Estimates, from a fitted model

Columns: ML-estimated band gap [electron-volts]; ML-estimated incompressibility [GPa]; ML-estimated thermal conductivity [W/mK]
Ag₃SCl: 1.2 47.8 0.360
Ba2Al0.03In0.97BiSe5 (Cmc21): 1.8 40.9 0.50
Na₃BaCu₇Se₆: 1.3 45.5 0.61
tetragonal K₂CoCu₂S₄ (P4₂/mcm, no. 132): 1.1 36.5 1.47
Li₀.₄K₁.₆ZnSe₂: 3.0 29.3 1.28
ScAg₀.₉₅Na₀.₀₅Se₂: 1.4 63 1.03
CaNb₂P₂O₁₁: 3.5 86 2.28
Ba₂.₉Sr₀.₁Ho₂P₄S₁₆: 3.3 34.0 0.94
CrCl₀.₇Br₂.₃: 1.7 18.7 1.34
Ba₃Mo₂O₉: 3.4 66 2.02
Ge6Sn2CoN6: 1.7 82 4.06
NaV1.92N0.08O5: 1.1 56 2.49
Mg₂B₄H₂O₉: 7.1 73 4.16
Mn₂MoTeO₇: 3.0 57 1.38
CaIn₂Te₄: 1.2 24.8 0.75
Er4Re2Si2Se3O11: 1.4 126 2.83